# Output of a DFT surrogate for possibly hypothetical materials (not simulated directly)

Within ML-HSE06 hybrid DFT, NbNi6Pd2 (C2/m) is found to have an estimated E$_{g}$ of 0.00 eV.
BeC$_{2}$F$_{8}$ (C2) was studied in ML-HSE06 hybrid DFT, where its estimated E$_{g}$ equals 9.71 eV.
Within ML-HSE06 hybrid DFT, BiNb$_{2}$O$_{7}$ (Pc) is found to have an estimated E$_{g}$ of 2.19 eV.
Hf$_{3}$SnO$_{8}$ (P-43m) was studied in ML-DD-r²SCANH with spin-orbit coupling, where its estimated E$_{g}$ equals 6.60 eV.
Within ML-DD-RSH-CAM with spin-orbit coupling, MoSi$_{2}$O$_{7}$ (P222$_{1}$) is found to have an estimated E$_{g}$ of 7.17 eV.
Within ML-HSE06 hybrid DFT, Ag$_{6}$TeF$_{12}$ (Amm2) is found to have an estimated E$_{g}$ of 0.18 eV.
CaN2Sn (Pca21, no. 29) was studied in ML-HSE06 hybrid DFT, where its estimated E$_{g}$ equals 2.29 eV.
FrBaYBr$_{6}$ (P-31c) was studied in ML-HSE06 hybrid DFT, where its estimated E$_{g}$ equals 5.68 eV.
Sr5ZnSn3Sb8 (Amm2) was studied in ML-HSE06 hybrid DFT, where its estimated E$_{g}$ equals 0.00 eV.
YIn31Te32Se16 (Cm) was studied in ML-HSEsol, where its estimated E$_{g}$ equals 1.61 eV.
LiSc15Sn7S20 (F-43m) was studied in ML-HSE06 hybrid DFT, where its estimated E$_{g}$ equals 0.22 eV.
Within ML-HSE06 hybrid DFT, Nb$_{4}$Ga$_{6}$B$_{2}$PdSe$_{2}$ (C2/m) is found to have an estimated E$_{g}$ of 0.00 eV.
Within ML-HSE06 hybrid DFT, Mg2Ga6Ge2Se19 (P-1) is found to have an estimated E$_{g}$ of 1.83 eV.
Within ML-HSE06 hybrid DFT, MnGaCr$_{2}$Te$_{6}$ (R3) is found to have an estimated E$_{g}$ of 0.00 eV.
YbY$_{3}$Cu$_{4}$P$_{7}$ (P4/mmm) was studied in ML-HSE06 hybrid DFT, where its estimated E$_{g}$ equals 0.00 eV.
Cs$_{2}$Ag$_{2}$PaTe$_{4}$ (C2/m) was studied in ML-HSE06 hybrid DFT, where its estimated E$_{g}$ equals 1.65 eV.
Within ML-HSE06 hybrid DFT, FeSeO3 (P1) is found to have an estimated E$_{g}$ of 3.53 eV.
R-12 (I4/mcm) was studied in ML-HSE06 hybrid DFT, where its estimated E$_{g}$ equals 7.03 eV.
Within ML-HSE06 hybrid DFT, YCu$_{2}$Br$_{6}$ (C2/m) is found to have an estimated E$_{g}$ of 0.00 eV.
Within ML-HSE06 hybrid DFT, In$_{2}$Sb$_{4}$TeW$_{3}$O$_{25}$ (Imm2) is found to have an estimated E$_{g}$ of 3.35 eV.
Within ML-HSE06 hybrid DFT, Cd3Al2Si3O12 (Ia-3d) is found to have an estimated E$_{g}$ of 5.06 eV.
Within ML-HSE06 hybrid DFT, CsAgIn$_{2}$Te$_{4}$ (C2/c) is found to have an estimated E$_{g}$ of 1.62 eV.
Within ML-HSE06 hybrid DFT, KCuBr$_{2}$ (R-3m) is found to have an estimated E$_{g}$ of 4.25 eV.
Within ML-HSE06 hybrid DFT, Ag4Au2Ga3Al3O12 (C2/m) is found to have an estimated E$_{g}$ of 1.93 eV.